Surrogate-model predictions

## cuprite Cu2O, nearest-neighbor pair of Na replacing a Cu atom and Ge substituting for Cu
estimated HSE06 results
complex binding energy with E_F at the conduction band's bottom: 0.1 eV

## In0.5Ga0.5As, with In and Ga in alternate (001) planes (the real alloy is mostly random), Al at a site normally held by In and the Y-on-In substitution on neighbouring sites
surrogate HSE06 results
charge-conserving binding energy for Al_In(0) + Y_In(0) → Al_In–Y_In(0): -0.02 eV

## wurtzite BeO (P63mc), N on O's site next to Y on Be's site
estimated HSE06 results
binding energy (positive if they attract) (N_O(+1) + Y_Be(+1) → N_O–Y_Be(+2)): 0.21 eV

## wurtzite GaN, Al on Ga's site next to La on Ga's site
ML-predicted HSE06 results
energy lowering upon pairing, Al_Ga(0) + La_Ga(0) → Al_Ga–La_Ga(0): 0.07 eV

## rutile SnO2, Li_Sn-Zr_Sn pair
ML-estimated HSE06 results
binding energy of the +2 complex: 0.77 eV

## monoclinic Ga2O3, nearest-neighbor pair of C substituting for Ga and Al on the Ga site
estimated HSE06 results
binding energy for E_F pinned at the conduction band's bottom: 0.05 eV

## HfZrO4 (Pc), Co interstitial with N occupying one O site as its nearest neighbour, an ordered alloy
ML-predicted HSE06 results
binding energy (positive if they attract) (N_O(+4) + Co_i(+3) → N_O–Co_i(+7)): -1.18 eV

## monoclinic zirconium dioxide, Al dopant on a Zr site neighboring an interstitial vanadium atom
surrogate HSE06 results
E_bind (isolated defects minus complex) for neutral defects: 4.14 eV

## Si2N2O (Cmc21), O vacancy paired with interstitial Mn
ML-HSE06 results
charge-conserving binding energy for v_O(-1) + Mn_i(-1) → v_O–Mn_i(-2): 1.69 eV

## β-Si3N4, nearest-neighbour configuration of C occupying one Si site and a single Sn atom replacing Si
estimated HSE06 results
association energy for C_Si(+1) + Sn_Si(0) → C_Si–Sn_Si(+1): 0.6 eV

## monoclinic HfO2 (P21/c), cobalt interstitial beside titanium at a hafnium site
estimated HSE06 results
pair binding energy for a Fermi level at the host's own trapped hole's level: 0.28 eV

## zinc-blende SiGe, Ni replacing a Si atom paired with an extra, interstitial H atom, an ordered alloy
estimated HSE06 results
binding energy associated with Ni_Si(-1) + H_i(+1) → Ni_Si–H_i(0): 1.03 eV

## ZB GaAs, nearest-neighbor pair of sodium substituting for gallium and copper replacing a gallium atom
ML-predicted HSE06 results
equilibrium binding energy at the conduction band's bottom: -1.1 eV

## wurtzite ZnO, nearest-neighbour pair of one Cu atom in an interstitial position and a single As atom replacing Zn
estimated HSE06 results
E_B (neutral): 0.07 eV

## zinc-blende InP (F-43m), La on In's site next to interstitial H
ML-HSE06 results
charge-conserving binding energy for La_In(0) + H_i(+1) → La_In–H_i(+1): 0.27 eV

## silicon, interstitial Cu atom directly beside a single K interstitial
surrogate HSE06 results
neutral-state association energy: 0.33 eV

## hexagonal La2O3, substitutional tin on the lanthanum sublattice beside scandium in place of one lanthanum atom
ML-predicted HSE06 results
Fermi-level-dependent binding energy at mid-gap: 0.26 eV

## InGaZnO4 (P2/m), substitutional Sr on the Ga sublattice beside Ge on the Zn site, an ordered alloy
surrogate HSE06 results
binding energy (positive if they attract) (Ge_Zn(+2) + Sr_Ga(-1) → Ge_Zn–Sr_Ga(+1)): 0.74 eV

## rutile (TiO2), C on Ti's site next to interstitial Cr
estimated HSE06 results
binding energy (positive if they attract) (C_Ti(+2) + Cr_i(+3) → C_Ti–Cr_i(+5)): 0.94 eV

## wurtzite AlN, nearest-neighbor pair of a vacancy on the nitrogen site and phosphorus in place of one aluminum atom
estimated HSE06 results
fixed-charge binding energy (q = -1): 2.92 eV

## HfSiO4 (I41/amd), vacancy left by a missing Hf atom paired with Ag substituting for Hf at nearest-neighbour distance
ML-predicted HSE06 results
energy released by the reaction Ag_Hf(-1) + v_Hf(+1) → Ag_Hf–v_Hf(0): 1.19 eV

## cubic BN, Hf_B-Zr_B complex
ML-HSE06 results
stabilization energy of the pair in Hf_B(0) + Zr_B(-1) → Hf_B–Zr_B(-1): 1.96 eV

## zinc-blende AlAs (F-43m), nearest-neighbor pair of N substituting for As and substitutional Fe on the Al sublattice
ML-HSE06 results
equilibrium binding energy at the valence band's top: 0.22 eV

## diamond, B_C substitution next to Pt substituting for C
surrogate HSE06 results
complex binding energy with E_F at the valence band's top: 3.12 eV

## zinc-blende CdTe, Cu substituting for Cd and the I-on-Te substitution on neighbouring sites
surrogate HSE06 results
binding energy (positive if they attract) (Cu_Cd(-1) + I_Te(+1) → Cu_Cd–I_Te(0)): 0.49 eV

## α-quartz SiO2, complex of Mg replacing a Si atom and substitutional Na on the Si sublattice
ML-estimated HSE06 results
binding energy evaluated at the conduction band's bottom: -2.92 eV

## corundum (Al2O3), nearest-neighbor pair of interstitial K and Y substituting for Al
estimated HSE06 results
binding energy of the complex formed via Y_Al(0) + K_i(-1) → Y_Al–K_i(-1): 0.81 eV

## zinc-blende ZnS (F-43m), one Ag atom in place of a host Zn atom with Cr at an interstitial site as its nearest neighbour
surrogate HSE06 results
energy lowering upon pairing, Ag_Zn(-1) + Cr_i(+2) → Ag_Zn–Cr_i(+1): 1.28 eV

## 4H-SiC, Be substituting for C and Sb occupying one Si site side by side
ML-predicted HSE06 results
binding energy (positive if they attract) (Be_C(-2) + Sb_Si(+1) → Be_C–Sb_Si(-1)): 1.68 eV

## rutile GeO2, Mg_Ge-W_Ge pair
surrogate HSE06 results
binding energy for E_F pinned at mid-gap: 2.08 eV

## rhombohedral LaAlO3 (R-3c), nearest-neighbor pair of yttrium substituting for lanthanum and phosphorus on the lanthanum site
estimated HSE06 results
binding energy associated with P_La(+3) + Y_La(0) → P_La–Y_La(+3): 0.17 eV

## diamond-cubic Ge (Fd-3m), complex of one Al atom in place of a host Ge atom and Na at an interstitial site at nearest-neighbour separation
estimated HSE06 results
binding energy for E_F pinned at the conduction band's bottom: 0.38 eV